At the ML-r²SCAN level, Fe and In on each other's sites in Fe₆In₅ (space group C2/m) (charge: 0) shows an energy to exchange two nearby atoms of 0.90 eV. At the ML-r²SCAN level, largely disordered Zr₃Ni/amorphous silica (remark: a learned potential made the glass) shows a unrelaxed work of separation of 3.30 J/m².